Predictions of a model fitted to DFT (not calculations):

Within ML-r²SCAN+rVV10, C$_{8}$H$_{24}$Cl$_{2}$CuN$_{4}$O$_{8}$ [P$\bar{1}$] is found to have a predicted E$_{g}$ of 1.7 eV.
Within ML-r²SCAN+rVV10, a stack of two NbFeTe$_{4}$ monolayers (remark: this method failed a lab check) is found to have an ideal work of separation of 0.36 J/m².
Within ML-r2SCAN, the (10$\bar{1}$2) face of Ir$_{3}$Mg$_{2}$As [P$\bar{6}$2m] is found to have a surface formation energy of 1.4 J/m².
MnFe$_{2}$Co$_{4}$Ge [I4/mmm] was studied in ML-r2SCAN, where its predicted E$_{g}$ equals 0.0 eV.
WSi$_{2}$N$_{4}$ monolayer in contact with TaS$_{2}$ was studied in ML-r²SCAN+rVV10, where its work of separation without relaxation equals 0.3 J/m².
Within ML-r²SCAN+rVV10, amorphous B52Zn41Na7 oxide (remark: a learned potential made the glass) is found to have an elastic modulus (E) of 61 GPa.
Within ML-r2SCAN, the (103) face of Ti$_{2}$MoPd [P4/mmm] is found to have a work function Φ of 4.1 eV.
Mg$_{2}$Cd$_{2}$CuO$_{5}$ [R$\bar{3}$m] was studied in ML-r²SCAN+U, where its modulus of rigidity (G) equals 66 GPa.
the a-SiO$_{2}$/a-HfO$_{2}$ interface with Nb–La oxide interlayer (cation ratio 50:50, total cation dose 3.6×10¹⁴ cm⁻²) was studied in ML-r2SCAN (remark: a learned potential made the glass; this method failed a lab check; the HfO2 is largely crystalline), where its change in threshold voltage equals -0.37 V.
A dilute Mo dopant in Ti [Im$\bar{3}$m] was studied in ML-r2SCAN, where its dissolution energy from the elemental solute equals 0.3 eV.
Within ML-r2SCAN, amorphous Si29Na26In23Zn22 oxide (remark: a learned potential made the glass) is found to have a static relative permittivity of 9.
Within ML-r²SCAN+rVV10, a stack of two HfSe$_{3}$ monolayers (remark: this method failed a lab check) is found to have an ideal work of separation of 0.34 J/m².